indium arsenide/Al0.5Ga0.5As0.8125Sb0.1875 on InAs(001); ML-HSE06 + SOC (remark: this method failed a lab check); conduction-band offset (second layer minus the first layer): 0.76 eV
Al0.5In0.5As/Zn0.4375Cd0.3125Mg0.25Se0.625Te0.375 on In0.75Al0.25As(001); ML-HSE06 + SOC (remark: this method failed a lab check); conduction-band offset (second layer minus the first layer): 0.14 eV
Sn0.125Ge0.875/Ge0.40625Si0.59375 on GaSb(001); ML-HSE06 + SOC (remark: this method failed a lab check); conduction-band offset (second layer minus the first layer): -0.02 eV
AlP0.3125As0.6875/Al0.6875In0.3125P on GaAs(001); ML-HSE06 + SOC (remark: this method failed a lab check); conduction-band offset (second layer minus the first layer): 0.00 eV